At the ML-r2SCAN level, Ca3Au2Ge (Cmmm) shows a highest plasma frequency of 5.6 eV.